Properties predicted by machine learning for possibly hypothetical materials.

Formula & Space group & Functional & Shear modulus [GPa] \\
\hline
Na2Ba2In & P4/mbm & ML-DFT-r2SCAN & 6.9 \\
monoclinic HfTi5Al2Mo2 & P2 & ML-DFT-r2SCAN & 56 \\
tetragonal Ni2PtZn & P4/mmm & ML-DFT-r2SCAN & 80 \\
orthorhombic Fe5C5GaSi4 & Cmmm & ML-DFT-r2SCAN & 128 \\
tetragonal Er5Mg2 & I4/mmm & ML-DFT-PBEsol & 25.7 \\
cubic In4GeAs3 & Pm-3m & ML-DFT-r2SCAN & 33.5 \\
rhombohedral W2Be17 & R-3m & ML-r2SCAN+rVV10 & 170 \\
Cs3KV2Mo14Se24S8 & P1 & ML-DFT-r2SCAN & 13.8 \\
orthorhombic AlPd2 & Cmcm & ML-DFT-r2SCAN & 53 \\
Ag2InSb3 & Pna21 & ML-r2SCAN+rVV10 & 18.7 \\
Ti3Mo10C13 & P4/mmm & ML-DFT-r2SCAN & 220 \\
orthorhombic Ca9Mg45Ni6Pd10 & Immm & ML-DFT-r2SCAN & 24.1 \\
orthorhombic TiPt3Pd2 & Cmmm & ML-DFT-r2SCAN & 89 \\
rhombohedral Ca2RuIn & R3m & ML-DFT-r2SCAN & 12.5 \\
BaZr(AsO4)2 & P-3 & ML-DFT-r2SCAN & 26.4 \\
triclinic Sr5Y5AgNi4O20 & P1 & ML-DFT-r2SCAN & 69 \\
Li4Tl3RuAu4 & P63/mmc & ML-DFT-r2SCAN & 17.6 \\
tetragonal CaPdNiGa2 & P4/nmm & ML-DFT-r2SCAN & 25.1 \\
orthorhombic Hf5Si3N & Cmmm & ML-DFT-r2SCAN & 111 \\
BaMn2F6 & P-31m & ML-r2SCAN+U+rVV10 & 17.6 \\
K7Ta8O24 & Pm-3m & ML-DFT-r2SCAN & 125 \\
monoclinic Rb2SrF4 & Cc & ML-DFT-r2SCAN & 14.6 \\
NaAg2OsBr8 & P2/m & ML-r2SCAN+rVV10 & 9.2 \\
orthorhombic NiSn3O4 & Pmna & ML-r2SCAN+U & 24.0 \\